Estimates, from a fitted model

# ML-estimated band gap [electronvolts]; ML-estimated shear modulus [GPa]
Ba2Ca2P2O: 1.44 32.9
La0.2Cr3.8O5: 1.96 77
Ni0.05Mg0.95O: 5.80 129
CdAg2SnSe3S: 1.31 13.2
Ca3LiSn2O6: 3.14 38.9
TaSb3P6O25: 4.04 36.6
K3Al3As4: 1.62 16.0
Rb2Zn2W3O12: 4.10 23.0
Co7GeSe5I: 0.76 29.3
Cd4Bi2I3: 1.54 10.0
BaCe2S4: 2.13 31.4
Ca2HfSi4O12: 7.33 61
Ge2.96Si0.04Bi3O10.5: 3.44 35.9
K3Sc3Si7Se20: 1.97 12.0
Ba2NCl: 2.01 20.4
NaScP2S6: 2.57 13.3